Machine-learning estimates, not calculations

Q: What does estimated r2SCAN+rVV10 give for Pm-3m Ti3AlN(110) on I-42d CuAlTe2(110) (remark: this method failed a lab check: work of separation)?
A: The work per unit area to separate the interface into two free surfaces is 2.74 J/m2.

Task: estimate the estimated r2SCAN+rVV10 result for a Mg(10-10) [P6_3/mmc]/TiSi2(001) [Fddd] stack.
Answer: work per unit area to separate the interface into two free surfaces 1.72 J/m2